ZnIr3Ga2 [P4/mmm]; ML-r²SCAN; unscreened Drude plasma energy 5.76 eV
Ba9CaMg2Cd6 [R-3m]; ML-r²SCAN; unscreened Drude plasma energy 2.36 eV
Er4Zr2Sc5Ga11Ni2Pt8 [P-4m2]; ML-r²SCAN; unscreened Drude plasma energy 2.98 eV
Zr5RhSb2 [R3m]; ML-r²SCAN; unscreened Drude plasma energy 2.69 eV
YOsSb11 [C2/m]; ML-r²SCAN; unscreened Drude plasma energy 1.73 eV
Sr3Zn3In [Cmcm]; ML-r²SCAN; unscreened Drude plasma energy 2.74 eV
Hg5Li3 [Pmm2]; ML-r²SCAN; unscreened Drude plasma energy 5.67 eV
Ni2Zn2Al [Imma]; ML-r²SCAN; unscreened Drude plasma energy 5.68 eV
Sr3Pt4Al7 [C2/m]; ML-r²SCAN; unscreened Drude plasma energy 3.66 eV
Ni2Ga3 [P3m1]; ML-r²SCAN; unscreened Drude plasma energy 5.25 eV
BaPt3In4 [R-3m]; ML-r²SCAN; unscreened Drude plasma energy 4.75 eV
ZnSb3 [Pmmn]; ML-r²SCAN; unscreened Drude plasma energy 5.32 eV
Pd6CN [C2/m]; ML-r²SCAN; unscreened Drude plasma energy 3.90 eV
Pd6Au5In [Immm]; ML-r²SCAN; unscreened Drude plasma energy 5.66 eV
CaIn9Pd3 [C2/m]; ML-r²SCAN; unscreened Drude plasma energy 4.81 eV
Ga6Ag5Ge4Pt15 [I4/mmm]; ML-r²SCAN; unscreened Drude plasma energy 4.54 eV
Ba2Zn3CoGe3Rh [I4/mmm]; ML-r²SCAN; unscreened Drude plasma energy 2.61 eV
ZrTaTe6 [Pm]; ML-r²SCAN; unscreened Drude plasma energy 2.83 eV
Hf5Rh6As [Immm]; ML-r²SCAN; unscreened Drude plasma energy 3.15 eV
Ag3TeS4 [C2/c]; ML-r²SCAN+rVV10; unscreened Drude plasma energy 2.17 eV
HfRh6In5 [Cmmm]; ML-r²SCAN; unscreened Drude plasma energy 3.96 eV
Mn2AlSi [Pmmm]; ML-r²SCAN; unscreened Drude plasma energy 3.56 eV
Rh2CuZn [P4/mmm]; ML-r²SCAN; unscreened Drude plasma energy 5.93 eV
CaY3Ag4 [P4/mmm]; ML-r²SCAN; unscreened Drude plasma energy 4.95 eV
Ni2RhAs [I-4m2]; ML-r²SCAN; unscreened Drude plasma energy 4.61 eV
CaCuAu11 [Fmmm]; ML-r²SCAN; unscreened Drude plasma energy 5.56 eV
Ni5Pt3 [Immm]; ML-r²SCAN; unscreened Drude plasma energy 6.10 eV
Zr3Ta9Nb8Si6B18 [Amm2]; ML-r²SCAN; unscreened Drude plasma energy 3.59 eV
SrSc4Zn5 [P4/mmm]; ML-r²SCAN; unscreened Drude plasma energy 3.63 eV
V3W2Ge6 [Cmmm]; ML-r²SCAN; unscreened Drude plasma energy 2.27 eV
Ba2AgCuRh4 [Amm2]; ML-r²SCAN; unscreened Drude plasma energy 2.68 eV
ScMg2AlGa2 [P-3m1]; ML-r²SCAN; unscreened Drude plasma energy 5.18 eV